Estimated by a model fitted to DFT

* hexagonal Ta5N6(0001) covered by B2 TbMg(100): ML-r2SCAN+rVV10 ideal work of separation 3.04 J/m2
* Pm-3m MgPd(110) on Cmcm ZrSi2(010): ML-r2SCAN+rVV10 ideal work of separation 2.69 J/m2
* trigonal La2O3(0001) covered by monoclinic Pt6Si5(001): ML-r2SCAN+rVV10 (remark: this method failed a lab check: work of separation) ideal work of separation 1.61 J/m2
* half-Heusler YNiSb(100) covered by D03 LaMg3(111): ML-r2SCAN+rVV10 (remark: this method failed a lab check: work of separation) ideal work of separation 1.86 J/m2
* Fm-3m Cu(100) on I4/mmm Sr4As2O(001): ML-r2SCAN+rVV10 (remark: this method failed a lab check: work of separation) ideal work of separation 1.24 J/m2
* Pmn21 Cu3PSe4(010) on R-3m KLaS2(0001): ML-r2SCAN+rVV10 ideal work of separation 0.29 J/m2
* orthorhombic Ba2ZnAs2(010) covered by tetragonal ZrO2(101): ML-r2SCAN+rVV10 ideal work of separation 0.69 J/m2
* cubic HfC(100) covered by hexagonal Hf(0001): ML-r2SCAN+rVV10 ideal work of separation 3.16 J/m2